These calculated values have been blurred a little, so none is exact

crystal & system & theory & remark & donor level (+/0) above Ev [eV] \\
\hline
m-hafnium dioxide & defect pair of Lu substituting for Hf and Mg substituting for Hf & approximate HSE06 & the host may rearrange around Lu_Hf–Mg_Hf(+1); the host may rearrange around Lu_Hf–Mg_Hf(0) & 0.18 \\